# ML estimates for real and hypothetical materials (not calculations)

Q: What does ML-r2SCAN+rVV10 shifted to the HSE06 gap give for trigonal Sr5Bi2O2S6 [P-3m1]?
A: The predicted absorption onset relative to the band gap is 0.231 eV.

Q: What does ML-r2SCAN shifted to the HSE06 gap give for monoclinic NaSr2GeF8 [P2/m]?
A: The predicted absorption onset relative to the band gap is 0.261 eV.